MnB4Ru3Au2 (space group F-43m) / ML-r2SCAN meta-GGA / Poisson's ratio 0.330